amorphous Y63Ga37 oxide was studied in ML-r2SCAN meta-GGA (remark: a learned potential made the glass), where its predicted E_gap (incl. tail states) equals 3.80 eV.
amorphous Ni85Al10P5 was studied in ML-r2SCAN meta-GGA (remark: a learned potential made the glass; the modulus is about 15% above a fully relaxed glass's), where its Young's modulus (Y) equals 124 GPa.
The (100) surface of RaSbO3 (space group Pm-3m) was studied in an ML model of the study of adsorption in HSE06 (starting from r2SCAN's structures), where its E_ads(H) from HSE06 equals -0.62 eV.
Within ML-r2SCAN meta-GGA, HgO (space group P3121) is found to have an ion-clamped dielectric constant (r²SCAN) of 5.69.